| Compound | Symmetry | Method | Modulus of elasticity in shear [GPa] |
|---|---|---|---|
| monoclinic Ge2IrO6 | P21/c | ML-r2SCAN | 117 |
| hexagonal LuHfO2 | P63/mmc | ML-r2SCAN | 102 |